Machine-learning estimates, not calculations

When a TiTc (100) (Pm-3m)/W2C (111) (Pbcn) junction is calculated with ML-estimated r2SCAN+rVV10, the work of separation is 5.72 J/m2. We ran ML-estimated r2SCAN+rVV10 on an YMg (100) (Pm-3m)/Cr3C2 (100) (Pnma) junction and found that its work of separation is 3.66 J/m2. We ran ML-estimated r2SCAN+rVV10 on P63/mmc Sr(0001) on Fm-3m ZrO2(111) (remark: this method failed a lab check: work of separation) and found that its work of separation is 0.9 J/m2. When a Ga2Se3 (010) (Cc)/RbNdO2 (10-14) (R-3m) junction is calculated with ML-estimated r2SCAN+rVV10, the work of separation is 0.82 J/m2. When a ZrN (100) (Fm-3m)/Y2C (10-14) (R-3m) junction is calculated with ML-estimated r2SCAN+rVV10, the work of separation is 2.02 J/m2. We ran ML-estimated r2SCAN+rVV10 on a BaO2 (001) (I4/mmm)/BeO (10-10) (P63mc) junction and found that its work of separation is 0.51 J/m2. When a Ti (0001) (P63/mmc)/Pd7Se4 (010) (P21212) junction is calculated with ML-estimated r2SCAN+rVV10, the work of separation is 4.17 J/m2. When a Ni2In3 (0001) (P-3m1)/PbI2 (0001) (P63mc) junction is calculated with ML-estimated r2SCAN+rVV10 (remark: this method failed a lab check: work of separation), the work of separation is 0.31 J/m2. We ran ML-estimated r2SCAN+rVV10 on a Ca2SiO4 (010) (Pnma)/CaCl2 (110) (Pnnm) junction and found that its work of separation is 0.84 J/m2. We ran ML-estimated r2SCAN+rVV10 on a PrHg (111) (Pm-3m)/SiC (111)B (F-43m) junction (remark: this method failed a lab check: work of separation) and found that its work of separation is 3.22 J/m2. We ran ML-estimated r2SCAN+rVV10 on an AlB2 (0001) (P6/mmm)/Co (10-10) (P63/mmc) junction and found that its work of separation is 4.46 J/m2. When Ce (001) bonded to HfO2 (110) (polar orthorhombic hafnia type) is calculated with ML-estimated r2SCAN+rVV10 (remark: this method failed a lab check: a work of adhesion's change between two substrates), the work of separation is 1.97 J/m2. When a PtSi (101) (Pnma)/Ta3AlC2 (0001) (P63/mmc) junction is calculated with ML-estimated r2SCAN+rVV10, the work of separation is 4.25 J/m2. When a MgPd (111) (Pm-3m)/YbHg (111) (Pm-3m) junction is calculated with ML-estimated r2SCAN+rVV10, the work of separation is 2.39 J/m2. We ran ML-estimated r2SCAN+rVV10 on a MoTe2 (001) (P21/m)/LaSe (100) (Fm-3m) junction and found that its work of separation is 1.11 J/m2. When R-3m Sb(0001) on Pm-3m Sc3InN(100) is calculated with ML-estimated r2SCAN+rVV10, the work of separation is 1.35 J/m2.